Neural-network predictions for materials that may not exist (not calculations)

ML-r²SCAN predicts that monoclinic Mn2Al4Ge3O14 [P2_1/c, monoclinic] has a density of 4.2 g/cm³.
ML-r2SCAN+rVV10 predicts that monoclinic Ta3Sn2TeS7 [C2, monoclinic] has a density of 6.4 g/cm³.